Approximate values from a learned model for known or invented materials:

When the 6H-SiC (000-1)–PtGe2 interface is calculated with ML-r2SCAN with HSE06 band edges (remark: this method failed a lab check), the n-type SBH is 1.13 eV.

When amorphous Zr79Hf21 oxynitride with 69% N is calculated with ML-r2SCAN+rVV10 (remark: a learned potential made the glass), the formation energy per atom is -2.30 eV per atom.

When the IrO2 (110)–BiOI monolayer interface is calculated with ML-r2SCAN+rVV10, the unrelaxed work of separation W_sep is 0.72 J m-2.

We ran ML-r2SCAN with HSE06 band edges on the H-terminated diamond (111)–IrSn2 interface (remark: this method failed a lab check) and found that its n-type SBH is 4.82 eV.

We ran ML-r2SCAN+rVV10 with HSE06 band edges on I-42d ZnCN2(110) on Cmc21 Sr2Nb2O7(010) and found that its valence band lineup (ZnCN2 measured from Sr2Nb2O7) is 1.26 eV.

We ran ML-r2SCAN+rVV10 on a single Cu ↔ Ge site swap in LiCu2GeP6 [P-3m1, No. 164] (charge: 0) and found that its formation energy of a pair of neighbouring anti-site defects is 1.07 eV.

We ran ML-DFT-r2SCAN on a SnTi gate electrode on a-HfO2, with 2 interfacial O atoms per nm² (remark: a learned potential made the glass) and found that its unrelaxed work of separation is 2.51 J m-2.

When NaVN2 [R3, No. 146] is calculated with ML-DFT-r2SCAN, the B0 is 57 GPa.